Within ML-r²SCAN, TlAgAl2Si2O8 [R3] (temp. 300 K) is found to have an isotopically pure lattice thermal conductivity of 1.2 W/(m K).

Within ML-r²SCAN, the (101) surface of Nb2PdSe6 [C2/m] is found to have a work function of 5.4 eV.

Within ML-HSE06 on a learned potential's paths, V(Ti) migration in Na2Ti6Sn7O27 [P1] (ion charge: 3, path: the easiest) is found to have a migration barrier of 2.4 eV.

Within ML-r²SCAN+rVV10, Se16H11BrO [Pc] is found to have a formation energy of -0.1 eV/atom.

Hf11N12 [P-1] was studied in ML-r²SCAN, where its estimated band gap equals 0.0 eV.

Within ML-r²SCAN, a Bi3Tl gate on silica (remark: a learned potential made the glass; this method failed a lab check) is found to have an effective work function of 3.9 eV.

Si14H15VO6 [P-1] was studied in ML-r²SCAN+rVV10, where its electron effective mass equals 9 m_e.

LiPbYCl6 [P-31c] was studied in ML-HSE06, where its estimated band gap equals 5.1 eV.